Estimates, from a fitted model

ML-estimated a lattice parameter [Å]
Co2W4N (Fd-3m): 8.9
Er2.9PdMg2.1 (F-43m): 10.3
InAs0.92Sb0.08 (F-43m): 6.25
SrGa2Rh (Fm-3m): 4.97
GaLu (R-3m): 4.52
SbPCr2 (P6_3/mmc): 3.67
ZrPd2Ga (Fm-3m): 6.3
Co0.25Fe0.3867Ga0.0833Mn0.58 (P6_3/mmc): 4.43